ML estimates for materials that may not exist (not simulated directly)

Calculations on AlCaC2 (space group P21/m, No. 11) with ML-HSE yield an estimated energy gap of 0.1 eV. Calculations on Ba2P2O7·H2O (space group P21/c, No. 14) with ML-HSE yield an estimated energy gap of 7.1 eV. Calculations on Rh2CaGe2 (space group P6322, No. 182) with ML-HSE yield an estimated energy gap of 0.0 eV. With ML-HSE, we obtain for RhCu2S4 (space group Imma, No. 74) an estimated energy gap of 0.0 eV. With ML-HSE, we obtain for cobalt silicofluoride (space group R-3, No. 148) an estimated energy gap of 5.3 eV. With ML-DD-r2SCANH with spin-orbit coupling, we obtain for AlGa2Fe (space group P-421m, No. 113) an estimated energy gap of 0.7 eV. Calculations on LiNa7Cl8 (space group P4/mmm, No. 123) with an ML model of an optimally tuned hybrid with spin-orbit coupling yield an estimated energy gap of 8.9 eV. With ML-HSE, we obtain for K8Gd4Tl4At3I21 (space group C2) an estimated energy gap of 3.4 eV. Calculations on Sn4CaSr2F24 (space group P-1, No. 2) with ML-HSE yield an estimated energy gap of 6.1 eV. With ML-HSE, we obtain for ZnSr2TeO6 (space group Fm-3m, No. 225) an estimated energy gap of 3.1 eV. With ML-HSE, we obtain for BiLiO2 (space group I4/mmm, No. 139) an estimated energy gap of 1.4 eV. Calculations on Sn2Sc16Sb3As2 (space group P42/mmc, No. 131) with ML-HSE yield an estimated energy gap of 0.0 eV. Calculations on RbBaSO4F (space group C2/c, No. 15) with ML-HSE yield an estimated energy gap of 7.5 eV. Calculations on KLiO (space group P43) with ML-HSE yield an estimated energy gap of 4.4 eV. Calculations on Al4SiBi2Te (space group P63/m, No. 176) with an ML model of an optimally tuned hybrid with spin-orbit coupling yield an estimated energy gap of 1.1 eV. Calculations on SrGa2O4 (space group Ama2) with ML-HSE yield an estimated energy gap of 4.7 eV. With ML-HSEsol, we obtain for Ag4Cu4Al8Te15Sc (space group P1) an estimated energy gap of 0.7 eV. Calculations on LaNa7TeO8 (space group Pm-3m, No. 221) with ML-HSE yield an estimated energy gap of 3.3 eV. Calculations on CeK3Ge10Te6S3 (space group I-4m2, No. 119) with ML-HSE yield an estimated energy gap of 1.2 eV. With ML-HSE, we obtain for YScMo2 (space group P4mm) an estimated energy gap of 0.0 eV. With ML-DD-r2SCANH with spin-orbit coupling, we obtain for PdMgO2 (space group I-42d, No. 122) an estimated energy gap of 2.8 eV. With ML-HSE, we obtain for BaMgZnF6 (space group Imma) an estimated energy gap of 7.2 eV. Calculations on Ru2Ga3Sr12O13 (space group Fmmm, No. 69) with ML-HSE yield an estimated energy gap of 0.1 eV. Calculations on RhCdCsF6 (space group Imma, No. 74) with ML-HSE yield an estimated energy gap of 3.4 eV. Calculations on PbZn3Cs6I8Br6 (space group P3m1, No. 156) with ML-HSE yield an estimated energy gap of 3.6 eV. Calculations on MnCoSe3 (space group P1, No. 1) with ML-HSE yield an estimated energy gap of 0.0 eV. Calculations on niobium oxide trifluoride (space group P21/c, No. 14) with ML-HSE yield an estimated energy gap of 5.9 eV. Calculations on Sn19Cu4Ba4 (space group I-43m, No. 217) with ML-HSE yield an estimated energy gap of 0.1 eV. Calculations on Mg2Ge3O7 (space group P-1, No. 2) with ML-HSE yield an estimated energy gap of 4.2 eV. With ML-HSE, we obtain for In2GeSe (space group I-42d, No. 122) an estimated energy gap of 0.5 eV. Calculations on Sr2AsBr (space group R-3m, No. 166) with ML-HSE yield an estimated energy gap of 2.0 eV. Calculations on SrAuRbSe2 (space group Cmme, No. 67) with ML-HSE yield an estimated energy gap of 2.9 eV.